Estimates for ideal, clean interfaces

{"formula": "BaAg2(121) grown on LaP(100)", "xc": "ML-estimated r²SCAN+rVV10", "remark": "this method failed a lab check: work of separation", "work of separation [J/m²]": 1.04}
{"formula": "NbAs(001) grown on BaTe2(112)", "xc": "ML-estimated r²SCAN+rVV10", "remark": "this method failed a lab check: work of separation", "work of separation [J/m²]": 2.61}
{"formula": "CaI2(0001) grown on MoO3(100)", "xc": "ML-estimated r²SCAN+rVV10", "work of separation [J/m²]": 0.15}
{"formula": "Ni3N(11-21) grown on TaNi2(001)", "xc": "ML-estimated r²SCAN+rVV10", "work of separation [J/m²]": 4.19}
{"formula": "DyH2(110) grown on Sr2GeSe4(010)", "xc": "ML-estimated r²SCAN+rVV10", "remark": "this method failed a lab check: work of separation", "work of separation [J/m²]": 1.15}
{"formula": "Ti(0001) on Zr-ended ZrB2(0001) (aluminium diboride structure)", "xc": "ML-estimated r²SCAN+rVV10", "remark": "this method has passed no lab check, and failed one on pairs that react", "work of separation [J/m²]": 4.26}
{"formula": "CoSn2(100) grown on ScGe2(010)", "xc": "ML-estimated r²SCAN+rVV10", "work of separation [J/m²]": 1.74}
{"formula": "YF3(111) (β-YF3 structure)/Cd(0001) interface", "xc": "ML-estimated r²SCAN+rVV10", "remark": "this method failed a lab check: a work of adhesion's change between two substrates", "work of separation [J/m²]": 0.37}
{"formula": "Ni3Si(110) grown on Pt(111)", "xc": "ML-estimated r²SCAN+rVV10", "work of separation [J/m²]": 4.53}
{"formula": "ZrNi3(10-10) grown on LaNi2(100)", "xc": "ML-estimated r²SCAN+rVV10", "work of separation [J/m²]": 3.57}
{"formula": "ZrRh3(110) grown on CuAlSe2(101)", "xc": "ML-estimated r²SCAN+rVV10", "remark": "this method failed a lab check: work of separation", "work of separation [J/m²]": 2.38}
{"formula": "ZnGa2O4(001) (spinel structure)/Ca(001) interface", "xc": "ML-estimated r²SCAN+rVV10", "remark": "this method failed a lab check: a work of adhesion's change between two substrates", "work of separation [J/m²]": 1.8}
{"formula": "cubic ZnS(110) grown on Ag2MoO4(110)", "xc": "ML-estimated r²SCAN+rVV10", "work of separation [J/m²]": 0.9}
{"formula": "Pnma Pt2Ge3(100) on R-3m NaYS2(10-11)", "xc": "ML-estimated r²SCAN+rVV10", "remark": "this method failed a lab check: work of separation", "work of separation [J/m²]": 1.11}
{"formula": "Im-3m V(100) on Pm-3n V3Sb(100)", "xc": "ML-estimated r²SCAN+rVV10", "work of separation [J/m²]": 4.44}
{"formula": "Ti3AlC2(0001) grown on Mg4Nb2O9(0001)", "xc": "ML-estimated r²SCAN+rVV10", "remark": "this method failed a lab check: work of separation", "work of separation [J/m²]": 3.03}
{"formula": "CuInSe2(101) grown on ScNiBi(110)", "xc": "ML-estimated r²SCAN+rVV10", "work of separation [J/m²]": 1.39}
{"formula": "ScTe(10-10) grown on HgF2(111)", "xc": "ML-estimated r²SCAN+rVV10", "remark": "this method failed a lab check: work of separation", "work of separation [J/m²]": 1.86}
{"formula": "AlAs(111)B grown on RuAl2(001)", "xc": "ML-estimated r²SCAN+rVV10", "work of separation [J/m²]": 1.93}
{"formula": "Ta3Al2C(110) grown on PbS(110)", "xc": "ML-estimated r²SCAN+rVV10", "remark": "this method failed a lab check: work of separation", "work of separation [J/m²]": 2.03}
{"formula": "ZrSi(010) grown on LaCuOSe(100)", "xc": "ML-estimated r²SCAN+rVV10", "remark": "this method failed a lab check: work of separation", "work of separation [J/m²]": 1.12}
{"formula": "Fm-3m TaN(100) on Fm-3m LiCl(100)", "xc": "ML-estimated r²SCAN+rVV10", "remark": "this method failed a lab check: work of separation", "work of separation [J/m²]": 0.67}
{"formula": "Ru7B3(0001) grown on Cr5B3(112)", "xc": "ML-estimated r²SCAN+rVV10", "work of separation [J/m²]": 5.84}
{"formula": "Ta3AlC2(0001) grown on BaAgSb(0001)", "xc": "ML-estimated r²SCAN+rVV10", "remark": "this method failed a lab check: work of separation", "work of separation [J/m²]": 0.78}